Values estimated by a neural network

Sc6Al2Zn9Ga17Co6 (#2) by ML-r²SCAN => states at Fermi level 0.325 per eV per atom
Cd2P2O7 (#12) by ML-HSE => density 4.70 g/cm³
Ca5Pd2Si (#140) by ML-r²SCAN => states at Fermi level 0.495 per eV per atom
Zn3Ni2Ir3Pd2W3 (P1) by ML-r²SCAN => interband ε2 (1.5 eV) 35.4
Zn2O(SO4) (P4/mmm) by ML-r²SCAN => strongest infrared line 1092 cm-1
Ni3Pt4 (#71) by ML-r²SCAN => volume 13.5 Å³ per atom
TlBTe2 (#166) by ML-r2SCAN+rVV10 => Poisson ratio 0.272
Ti3GeCMo (#164) by ML-r²SCAN => interband ε2 (5 eV) 11.4
Zr7Cd (#187) by ML-r²SCAN => volume 23.0 Å³ per atom
Sr6OSe2S3 (#12) by ML-r2SCAN+rVV10 => Debye temperature 315 K
Sc6CrTe2 (#189) by ML-r²SCAN => mean field temperature 569 K
Na4Ti3S14 (C2/c) by ML-r²SCAN => predicted least direct gap 1.42 eV